Surrogate-model predictions

ferroelectric orthorhombic HfO2, sodium on the hafnium site neighboring selenium on the oxygen site (Na_Hf–Se_O)
functional: ML-estimated HSE06
E_bind ((Na_Hf-Se_O)^{+1} from Na_Hf^{-1} + Se_O^{+2}, positive if bound): 3.47 eV

α-SnO [P4/nmm], N on O's site next to interstitial H
functional: ML-HSE06
E_bind ((N_O-H_i)^{0} from N_O^{-1} + H_i^{+1}, positive if bound): 1 eV

wurtzite BeO, diffusion of the Sc_Be-Vac_Be complex, -1 charge state
functional: ML-predicted HSE06
migration barrier: 2.28 eV

θ-Al2O3, As_i migration, neutral
functional: estimated r2SCAN
migration barrier: 0.22 eV

rutile GeO2 [#136], gallium on the germanium site neighboring zinc on the germanium site (Ga_Ge–Zn_Ge)
functional: ML-predicted HSE06
E_bind ((Ga_Ge-Zn_Ge)^{-3} from Ga_Ge^{-1} + Zn_Ge^{-2}, positive if bound): -0.79 eV

HfZrO4 [Pc], Ge on Hf's site next to Ta on Hf's site, an ordered alloy
functional: ML-estimated HSE06
E_bind ((Ge_Hf-Ta_Hf)^{+1} from Ge_Hf^{0} + Ta_Hf^{+1}, positive if bound): 0.25 eV

A-type La2O3, cadmium on the lanthanum site neighboring gallium on the oxygen site (Cd_La–Ga_O)
functional: surrogate HSE06
E_bind (neutral defects, positive if bound): 3.78 eV

alpha-CaF2, iodine on the fluorine site neighboring a potassium interstitial defect (I_F–K_i)
functional: estimated HSE06
E_bind ((I_F-K_i)^{0} from I_F^{-1} + K_i^{+1}, positive if bound): 0.85 eV

AlN, hafnium on the aluminum site neighboring manganese on the aluminum site (Hf_Al–Mn_Al)
functional: ML-estimated HSE06
E_bind (neutral defects, positive if bound): 3.4 eV

GaAs [F-43m], Co migration by the interstitial mechanism, zinc-blende, charge 0
functional: ML-predicted r2SCAN
migration barrier: 0.29 eV

GaN, lanthanum on the gallium site neighboring zinc on the gallium site (La_Ga–Zn_Ga)
functional: ML-estimated HSE06
E_bind (EF = Ev + Eg/2, positive if bound): 0.1 eV

cubic In2O3, manganese interstitial defect neighboring a native oxygen interstitial (Mn_i–O_i)
functional: ML-predicted HSE06
E_bind ((Mn_i-O_i)^{+3} from Mn_i^{+3} + O_i^{0}, positive if bound): 0.87 eV

Ge, substitutional silver neighboring substitutional sulfur (Ag_Ge–S_Ge)
functional: ML-predicted HSE06
E_bind (neutral defects, positive if bound): 2.09 eV

C [#227], substitutional zirconium neighboring an oxygen interstitial defect (Zr_C–O_i)
functional: estimated HSE06
E_bind (EF = Ev + Eg/2, positive if bound): 1.38 eV

4H-SiC [P63mc], Be on Si's site next to vanadium (V, which isn't a vacancy) on Si's site
functional: ML-predicted HSE06
E_bind ((Be_Si-vanadium_Si)^{-2} from Be_Si^{-2} + vanadium_Si^{0}, positive if bound): 0.31 eV

rhombohedral AlLaO3 [#167], germanium on the lanthanum site neighboring sodium on the aluminum site (Ge_La–Na_Al)
functional: ML-estimated HSE06
E_bind ((Ge_La-Na_Al)^{+2} from Ge_La^{+1} + Na_Al^{+1}, positive if bound): 1.1 eV

GaP, carbon on the gallium site neighboring selenium on the phosphorus site (C_Ga–Se_P)
functional: ML-HSE06
E_bind ((C_Ga-Se_P)^{+2} from C_Ga^{+1} + Se_P^{+1}, positive if bound): -0.31 eV

ZnO, indium on the zinc site neighboring tantalum on the zinc site (In_Zn–Ta_Zn)
functional: ML-HSE06
E_bind ((In_Zn-Ta_Zn)^{+4} from In_Zn^{+1} + Ta_Zn^{+3}, positive if bound): -1.28 eV

garnet Al5Y3O12, diffusion of the S_O-Vac_O complex, neutral
functional: estimated r2SCAN
migration barrier: 3.82 eV

rutile SnO2 [#136], niobium on the tin site neighboring a copper interstitial defect (Nb_Sn–Cu_i)
functional: ML-HSE06
E_bind (n-type limit, EF = Ec, positive if bound): -0.1 eV

MgO [Fm-3m], S migration by the interstitial mechanism, rock-salt, charge -2
functional: estimated HSE06
migration barrier: 1.76 eV

bixbyite Y2O3, Te_i migration, +6 charge state
functional: ML-r2SCAN
migration barrier: 2.64 eV

ceria (CeO2) [Fm-3m], Se on O's site next to interstitial N
functional: ML-HSE06
remark: shallow levels aren't counted
transition level (+5/+3) above Ev: 1.08 eV

HfSiO4 [#141], copper on the hafnium site neighboring a vanadium interstitial defect
functional: ML-HSE06
remark: shallow levels aren't counted
donor level (+1/0) above Ev: 2.51 eV